Output of a DFT surrogate for possibly hypothetical materials (not calculations)

When N<sub>4</sub>TiZr<sub>2</sub> [Fd-3m] is calculated with ML-r2SCAN, quasi-harmonic to first order, the r²SCAN orientation-averaged coefficient of linear thermal expansion at 300 K is 6.7 ppm/K.
When CuPPt<sub>5</sub> [P4/mmm] is calculated with ML-r²SCAN, the shear modulus μ is 72 GPa.
We ran ML-RPBE on a (101)-oriented GaGdPd<sub>2</sub> surface [Pnma] and found that its E<sub>ads</sub>(H) from RPBE is -0.35 eV.
When the In<sub>0.1875</sub>Ga<sub>0.8125</sub>As<sub>0.25</sub>Sb<sub>0.75</sub>/InAlAs (In content 50%) heterojunction (substrate: GaSb(001)) is calculated with ML-HSE06+SOC (remark: this method failed a lab check), the ΔE<sub>c</sub> (second layer relative to the first layer) is 0.05 eV.
When CdCu<sub>2</sub>S<sub>2</sub>SiTe<sub>2</sub> [P1] is calculated with ML-r²SCAN, the low-frequency dielectric constant is 11.3.
We ran ML-PBEsol on Co7Ge [Cmcm] and found that its ρ(300 K) is 14.0 μΩ-cm.
When Al2Pd3Cu3 [R32] is calculated with ML-r²SCAN, the predicted band-gap energy is 0.00 eV.
We ran ML-r2SCAN with HSE06 band edges on a LaGa<sub>2</sub>/InGaAs<sub>2</sub>(001) Schottky junction (remark: this method failed a lab check) and found that its Schottky barrier to the conduction band is -0.35 eV.
We ran ML-r2SCAN with HSE06 band edges on Zr5Te4 on InP(001) (remark: this method failed a lab check) and found that its Schottky barrier to the conduction band is 0.30 eV.
When AuGeSn [P-62m] is calculated with ML-r²SCAN, the bare plasma frequency ω<sub>pl</sub> is 5.76 eV.
We ran ML-r²SCAN on the (113) surface of VZn4 [Fmmm] and found that its work function is 4.35 eV.
When the dilute limit of Rh doping in Pd [Fm-3m] is calculated with ML-r²SCAN, the E<sub>sol</sub> relative to the pure solute element is 0.22 eV.